formula & theory & dens. [g/cm³] \\
\hline
Ga$_{19}$Ge$_{31}$Se$_{50}$ glass & an ML model of a learned potential & 4.71 \\
64.9SiO$_2$·29.7Sc$_2$O$_3$·5.4Y$_2$O$_3$ glass & an ML model of a learned potential & 3.15 \\
57.7SiO$_2$·28.2Al$_2$O$_3$·14.1TiO$_2$ glass & an ML model of a learned potential & 2.54 \\
Ga$_{26}$Se$_{74}$ glass & an ML model of a learned potential & 4.42 \\
amorphous Sb20Ge24S56 & an ML model of a learned potential & 3.61 \\
72.6SiO$_2$·15.3Al$_2$O$_3$·12.1Y$_2$O$_3$ glass & an ML model of a learned potential & 2.91 \\
Ge$_{0.95}$Sc$_{0.05}$O$_{1.364}$N$_{0.407}$ glass & an ML model of a learned potential & 3.69 \\
Ge$_{12}$Si$_{10}$As$_{27}$Se$_{51}$ glass & an ML model of a learned potential & 3.94 \\
Ge$_{31}$Si$_{45}$S$_{24}$ glass & an ML model of a learned potential & 3.47 \\
27.3La$_2$O$_3$·24.2Al$_2$O$_3$·48.5SiO$_2$ glass & an ML model of a learned potential & 4.13 \\
Al$_{0.61}$Si$_{0.34}$Ti$_{0.05}$O$_{1.051}$N$_{0.429}$ glass & an ML model of a learned potential & 2.87 \\
Si$_{0.41}$Y$_{0.33}$La$_{0.26}$O$_{1.37}$N$_{0.223}$ glass & an ML model of a learned potential & 4.63 \\
42.5Sc$_2$O$_3$·42.5SiO$_2$·15Ta$_2$O$_5$ glass & an ML model of a learned potential & 4.32 \\
Si$_{0.8}$Mg$_{0.12}$La$_{0.08}$O$_{1.058}$N$_{0.521}$ glass & an ML model of a learned potential & 3.02 \\
49.1Y$_2$O$_3$·28.7Sc$_2$O$_3$·7.4La$_2$O$_3$·14.8SiO$_2$ glass & an ML model of a learned potential & 4.64 \\
59.2SiO$_2$·38.8SrO·2Sc$_2$O$_3$ glass & an ML model of a learned potential & 3.28 \\
29.2Al$_2$O$_3$·24.6La$_2$O$_3$·46.2MgO glass & an ML model of a learned potential & 4.31 \\
50Ta$_2$O$_5$·38.7Y$_2$O$_3$·11.3SiO$_2$ glass & an ML model of a learned potential & 6.09 \\
amorphous Y47Mg31Ti13Si9 oxide & an ML model of a learned potential & 4.29 \\
amorphous Se49Y25Al20La6 oxynitride with 30% N & an ML model of a learned potential & 4.48 \\
Ge$_{32}$Sb$_{11}$Se$_{57}$ glass & an ML model of a learned potential & 4.66 \\
Pb$_{73}$Ge$_6$Te$_{21}$ glass & an ML model of a learned potential & 5.52 \\
51.7La$_2$O$_3$·20.7Ta$_2$O$_5$·22.4SiO$_2$·5.2TiO$_2$ glass & an ML model of a learned potential & 6.09 \\
amorphous Al45Si41Y14 oxynitride with 7% N & an ML model of a learned potential & 3.02 \\